These calculated values have been blurred a little, so none is exact.

[approximate HSE] The binding energy (positive if they attract) (Lu_Hf(-1) + Cu_i(-1) → Lu_Hf–Cu_i(-2)) for a Lu–Cu defect pair (Lu_Hf–Cuᵢ) in baddeleyite-type HfO₂ is 0.08 eV.
According to approximate r2SCAN with HSE06 band edges, the electron barrier for the Re₂P/6H-SiC(0001) metal-semiconductor junction (remark: this method failed its lab check) equals 0.83 eV.
The hole barrier obtained with approximate r2SCAN+rVV10 with HSE06 band edges for Hf₂Te(001) (C2/m) deposited on AuI(001) (P4₂/ncm) (remark: this method failed a lab check: a barrier's change between two metals on one substrate) is 0.99 eV.
Checked the approximate r²SCAN shift of the band offsets (AlAs less GaAs) for Sb_As at the AlAs/GaAs(001) interface (areal density 1.56 × 10¹⁴ cm⁻²) and got 0.0 eV.
System: Si on As's site next to a vacancy of As in zinc-blende GaAs (F-43m) (remark: v_As can rearrange into a lower defect); functional: approximate HSE; binding energy (positive if they attract) (Si_As(-1) + v_As(-1) → Si_As–v_As(-2)): -0.33 eV.
Method: approximate r2SCAN+rVV10 with HSE06 band edges; property: hole barrier from the lower sheet into the upper; structure: 1L-WTeSe/1L-WTe₂ (remark: this method failed a lab check: barrier for holes); value: about 0.2 eV.
Q: What is the approximate r²SCAN binding energy (positive if they attract) (v_O(-2) + v_O(-1) → v_O–v_O(-3)) for a vacancy–vacancy defect pair (v_O–v_O) in monoclinic HfO₂? A: about 0.3 eV.
At the approximate r²SCAN level, the lowest energy found relative to the nearest pair (charge 0, 4.84 Å apart) for a C–Si defect pair (C_As–Si_Ga) in CuAu-I ordered In₀.₅Ga₀.₅As (ordered alloy structure) (remark: C_As–Si_Ga(0) can rearrange into a lower defect) is 0.1 eV.
Note that the approximate r2SCAN+rVV10 work of separation for TiN(001) on TiSi(210) (FeB structure) is about 2.17 J/m².
Method: approximate r2SCAN+rVV10 with HSE06 band edges; property: conduction offset (film less substrate); structure: the GeTe(100) (Fm3̄m)/Th₃P₄(100) (I4̄3d) interface; value: -0.19 eV.
Approximate r2SCAN (Ansatz, unrelaxed) predicts the shift of the electron barrier for phosphorus replacing silicon at site 6, surrounded by 4 Ti, 1 Ge and 1 Si, in an amorphous Ti₀.₅₀(Si,Ge)0.50 film contacting Si₀.₅Ge₀.₅ (sample 12) to be about -0.18 eV.
Estimated hole barrier from the lower sheet into the upper for InSe on PdSe2 (remark: this method failed a lab check: barrier for holes) (approximate r2SCAN+rVV10 with HSE06 band edges): 0.66 eV.
In the case of the ZnS(101̄0) (P6₃mc) [4H polytype]/SrS₂(100) (I4/mcm) interface, the valence offset (film less substrate) from approximate r2SCAN+rVV10 with HSE06 band edges is about -1.02 eV.
Modelling a Hf–Mg defect pair (Hf_In–Mg_In) in bixbyite In₂O₃ (Ia3̄) with approximate HSE, one finds that the binding energy (positive if they attract) (between neutral defects) is 2.22 eV.
The approximate r2SCAN+rVV10 prediction for the unrelaxed work of separation of monolayer phosphorene supported on NbSe₂ is about 0.2 J/m².
The approximate r²SCAN value of the partition energy (inside In0.25Ga0.75N less inside GaN) for S_N at the In₀.₂₅Ga₀.₇₅N/GaN(0001) interface (areal density 2.85 × 10¹⁴ cm⁻²) is about -0.4 eV.
